Surrogate-model predictions

With surrogate r2SCAN+rVV10, we obtain for Ti (0001) in contact with antifluorite-type Na$_2$O (110) (remark: this method failed a lab check: a work of adhesion's change between two substrates) an ideal work of separation of 2.03 J m⁻².
Calculations on oP$_{10}$-CrB$_4$ (101)/cubic ScPt$_3$ (100) with surrogate r2SCAN+rVV10 yield an ideal work of separation of 4.37 J m⁻².
Calculations on cubic Ir (100)/A15 Nb$_3$Au (110) with surrogate r2SCAN+rVV10 yield an ideal work of separation of 6.17 J m⁻².
Calculations on Fm-3m DyH2(110) on P2/c InTaO4(110) with surrogate r2SCAN+rVV10 (remark: this method failed a lab check: work of separation) yield an ideal work of separation of 2.66 J m⁻².
Calculations on hexagonal Hf (10$\bar{1}$0)/cubic Yb (100) with surrogate r2SCAN+rVV10 yield an ideal work of separation of 2.12 J m⁻².
With surrogate r2SCAN+rVV10, we obtain for hexagonal ScB$_2$ (0001)/cubic LaTe (100) an ideal work of separation of 2.66 J m⁻².
Calculations on hexagonal MnAs (10$\bar{1}$1)/cubic Nb$_3$Ge (111) with surrogate r2SCAN+rVV10 yield an ideal work of separation of 3 J m⁻².
With surrogate r2SCAN+rVV10, we obtain for β-TeO$_3$ (0001)/ε-ZnO$_2$H$_2$ (010) an ideal work of separation of 1.59 J m⁻².
Calculations on CuZn (110) in contact with BaO-ended cubic perovskite-type BaSnO$_3$ (001) with surrogate r2SCAN+rVV10 (remark: this method failed a lab check: a work of adhesion's change between two substrates) yield an ideal work of separation of 0.83 J m⁻².
With surrogate r2SCAN+rVV10, we obtain for Ni (111) in contact with rock salt-type KCl (110) (remark: this method failed a lab check: a work of adhesion's change between two substrates) an ideal work of separation of 0.57 J m⁻².
Calculations on NaCl-type LaBi (100)/tetragonal PrOBr (001) with surrogate r2SCAN+rVV10 (remark: this method failed a lab check: work of separation) yield an ideal work of separation of 0.29 J m⁻².
With surrogate r2SCAN+rVV10, we obtain for Fm-3m Rh(100) on Pmmn Cu3Ge(001) an ideal work of separation of 4.11 J m⁻².